Estimates for ideal, clean interfaces

Calculations on the cubic LaS(100)/cubic HoMg(100) interface with estimated r2SCAN+rVV10 yield a work of separation per unit area of 1.25 J m-2.
With estimated r2SCAN+rVV10, we obtain for the cubic VN(100)/hexagonal TaSi2(10-10) interface a work of separation per unit area of 2.25 J m-2.